In place of calculations or measurements, all entries below give a machine-learned model's estimate of what the named method would yield. Some random noise has been added.

Going by ML-HSE06, the pair binding energy (neutral pair from neutral constituents, positive means attraction) for Na incorporated on the Si sublattice complexed with H incorporated on the Ge sublattice in zinc-blende SiGe (F-43m, ordered mixed crystal) should be 2.7 eV.
For the O adatom paired with the S_Mo substitutional defect at nearest-neighbour distance in 1L-MoTe<sub>2</sub>, we find the ML-HSE06 neutral-state binding energy to be 0.65 eV.
In the ML-r2SCAN description of interstitial Zr located at the Ge (110)/Mo<sub>3</sub>Si (A15) boundary (remark: an idealized interface), the dopant segregation energy is -3.43 eV.
The value we adopt for the ML-HSE06 complex binding energy (energy released on pairing) for neutral defects of the C_As–Mo_i complex in CuAu-type In0.5Ga0.5As (ordered alloy) is 1.3 eV.
In the case of the RhGe/Si (001) heterointerface hosting one vanadium atom in an interstitial position (remark: an idealized interface), the dopant segregation energy from ML-r2SCAN is -1.7 eV.
The ML-r2SCAN+rVV10 number for the relaxed interfacial work of separation of Sb (0001) on rutile-structured TiO<sub>2</sub> (110) with 1.33 ML of O where the two meet (remark: this method failed a lab check: a work of adhesion's change between two substrates) is 0.7 J/m2.
For reference, the ML-HSE06 binding energy (positive if they attract) (between neutral defects) for the chlorine-antimony pair (Cl_Si–Sb_Si) in diamond cubic Si is 1.26 eV.
For reference, the ML-HSE06 binding energy (positive if they attract) (between neutral defects) for Ru on Si's site next to interstitial Au in diamond cubic Si (Fd-3m) is about 2.1 eV.
Within the ML-r2SCAN approximation, the work of adhesion (energy per area to part the interface into relaxed surfaces, leaving the impurity where the energy is lower) for an overlayer of Tl (0001) on MoSi<sub>2</sub> (001) with 2.9e14 H atoms per square centimetre at the buried interface (remark: not checked against measurements) takes the value about 0.9 J/m2.
We consider In (101)/LiF (001) with 12.7 S atoms per square nanometre between film and substrate (remark: not checked against measurements), for which the ML-r2SCAN relaxed film-substrate work of separation is 0.2 J/m2.
